crystal  symmetry  system  theory  remark  result
PtSn/ZnO(10-10) contact  -  -  ML-r²SCAN with HSE06 band edges  this method failed a lab check  n-type SBH 0.07 eV
CoCrFeSi₂  Cmme, orthorhombic  (311) surface plane  ML-r2SCAN meta-GGA  -  surface energy γ 2.00 J/m2
amorphous Si₁₉B₄₅N₁₉H₁₇ (at.%, density 2.310 g/cm³)  -  -  ML-r²SCAN+rVV10  a learned potential made the glass  Young's modulus of elasticity 178 GPa
ML SnSe in contact with Sn(101)  -  -  ML-r²SCAN+rVV10 with HSE06 band edges  this method failed a lab check  n-type SBH 0.74 eV